## interface of In0.4375Al0.5625As with MgS0.4375Se0.5625 grown on GaAs0.6875Sb0.3125(001)
ML-HSE06 with spin–orbit coupling results
remark: this method failed a lab check
barrier height for holes going from In0.4375Al0.5625As to MgS0.4375Se0.5625: 1.85 eV

## CaVSeO6 (#1)
ML-DFT-r2SCAN results
remark: without LO-TO splitting
highest optical phonon frequency at Γ: 828 cm-1

## Fr2Sn(NH2)6 (#147)
ML-r2SCAN+rVV10 results
remark: without LO-TO splitting
highest optical phonon frequency at Γ: 3590 cm-1

## NiFeInO4 (#7)
ML-r2SCAN+U results
me*: 4.2 m₀

## amorphous In0.44Si0.35Ge0.21O1.78
ML-r2SCAN+rVV10 results
remark: a learned potential made the glass
tensile modulus: 81 GPa

## Mg2Er–GaN(0001) interface
ML-r2SCAN with HSE06 band edges results
remark: this method failed a lab check; 4f levels left out
electron injection barrier: 0.63 eV

## Ni3Au/a-HfO2 interface
ML-DFT-r2SCAN results
remark: a learned potential made the glass; this method failed a lab check
gate electrode EWF: 4.43 eV

## Sr6CaZr(BO3)6 (#148), Ni at the Ca position (Ni_Ca), at the chemical potential limit most favorable to the defect
ML-r2SCAN with HSE06 band edges results
remark: further charges may be stable
defect formation energy E^f for a mid-gap Fermi level: 0.43 eV

## Ba8Co4Au (R-3m)
ML-DFT-r2SCAN results
plasma frequency ωp: 1.47 eV

## SrLaAsS (R3m)
ML-TASK results
estimated band gap: 1.54 eV

## crystalline TiMo/a-ZrO2 interface
ML-DFT-r2SCAN results
remark: a learned potential made the glass; this method failed a lab check
gate electrode EWF: 3.67 eV

## KCd2Zn2As3 (#136)
ML-r2SCAN+rVV10 results
me*: 0.126 m₀